compound	method	remark	tensile modulus [GPa]
a-Si<sub>0.71</sub>Zr<sub>0.18</sub>Ta<sub>0.11</sub>O<sub>x</sub>	ML-r2SCAN+rVV10	a learned potential made the glass	67
a-Co–Ti–B (24 at.% Co, 15 at.% Ti and 61 at.% B)	ML-r²SCAN	a learned potential made the glass; the modulus is about 15% above a fully relaxed glass's	254